Surrogate-model predictions (not simulated directly)

[ML-r²SCAN+rVV10 with HSE06 band edges] Mo2C (101) contact to rhombohedral LaAlO3 (10-14) (remark: this method failed a lab check): Schottky barrier height for electrons = 1.32 eV
[ML-HSE06 with spin–orbit coupling] Al0.75Ga0.25As0.375P0.625/In0.6875Al0.0625Ga0.25As0.75Sb0.25 on InP(001) (remark: this method failed a lab check): conduction band offset of the second layer with respect to the first layer = -0.37 eV
[ML-GGA-PBEsol] trigonal strontium hafnium bismuth carbide (Sr8Hf3BiC2) (space group P-3m1): compression modulus = 25.8 GPa
[ML-r²SCAN+D3] amorphous Sb9Ga17Ge8Se66 (remark: a learned potential made the glass): form. energy = -0.33 eV per atom
[ML-r2SCAN meta-GGA] Zn6Ga5Bi (space group Cmmm): ω_p = 8.68 eV
[ML-r2SCAN meta-GGA] tetragonal Sr3CaCl4F4 (space group P4mm): E_f = -3.57 eV per atom
[ML-PBEsol with spin–orbit coupling] SrPdGaAl (space group R3m): electrical resistivity at 300 K = 21.3 μΩ cm
[ML-PBEsol with spin–orbit coupling] LaMgSi (space group P4/nmm): electrical resistivity at 300 K = 71 μΩ cm
[ML-r²SCAN+rVV10] K2HgSiSe2S2 (space group Pmn21), (110) surface: ionization energy = 4.18 eV
[ML-r²SCAN+rVV10] melt-quenched amorphous Ge–Ba–O (29.6 at.% Ge, 5.6 at.% Ba and 64.8 at.% O) (remark: a learned potential made the glass): density = 4.31 g cm⁻³
[ML-r²SCAN+D4] YAlTe3 (space group R3m): modulus of rigidity (G) = 15.2 GPa
[ML-r²SCAN+D3] a-As5Sb39Te56 (remark: a learned potential made the glass): estimated electronic gap not counting tail states = 0.96 eV
[ML-r2SCAN meta-GGA] monoclinic Dy2SI4 (space group C2/c), neutral V_S, S-rich chemical potentials: ΔE_f = 4.49 eV
[ML-r²SCAN+rVV10] monoclinic barium scandium chloride (Ba2ScCl7) (space group P2_1/c): compression modulus = 32.8 GPa
[ML-r²SCAN+rVV10] cubic radium oxide (RaO) (space group F-43m): E_f = -2.47 eV per atom
[ML-HSE06 hybrid DFT] orthorhombic CuSnSbS3 (space group P2_12_12_1), Sn_Sb (remark: further charges may be stable): acceptor ionization energy (0/-) = 0.27 eV